amorphous SbSeS (atomic ratio Sb:Se:S = 17:39:44)
functional: an ML model of a learned potential
density: 3.80 g/cm³

amorphous In24Mg4Sn72
functional: ML-DFT (r2SCAN)
remark: a learned potential made the glass
static dielectric constant: 26.0

P63/mmc Er(10-10) on I4/mcm Ba3SiO5(001)
functional: ML-r²SCAN+rVV10
remark: this method failed a lab check
work of separation: 1.41 J/m²

orthorhombic LuNi2CuZn2 (space group No. 65)
functional: ML-DFT (r2SCAN)
plasma frequency: 5.37 eV

Cr2NiSn12Ge6Sb6 (space group C2/m)
functional: ML-DFT (r2SCAN)
plasma frequency: 2.30 eV

amorphous In–Ge–O (39.04 at.% In, 0.8 at.% Ge and 60.16 at.% O)
functional: ML-DFT (r2SCAN)
remark: a learned potential made the glass
static dielectric constant: 15.9

BiF3(100) with a Mg2PN3(100) overlayer
functional: ML-r²SCAN+rVV10 with HSE06 band edges
valence offset (film less substrate): 3.04 eV

AgIn3Sb2Te2 (space group P-4m2)
functional: ML-G0W0 with spin-orbit coupling
estimated band gap: 0.23 eV

ScO1.09N0.27 in contact with Si
functional: ML-r²SCAN with hybrid band edges
remark: a learned potential made the glass; this method failed a lab check
electron barrier: 1.27 eV

monoclinic KSr2GdSn12O16 (space group No. 15), migration of the Sn vacancy, ion charge: 2, path: the easiest
functional: ML-HSE06 on a learned potential's paths
migration barrier: 1.08 eV

monoclinic MgLaAgS3 (100) surface (space group No. 12)
functional: ML-DFT (r2SCAN)
surface energy: 0.44 J/m2

cubic europium trifluoride (EuF3) (space group No. 221), Eu self-interstitial, in the growth that favours it most
functional: ML-r²SCAN with HSE06 band edges
remark: further charges may be stable
formation energy with Fermi level in mid gap: 0.84 eV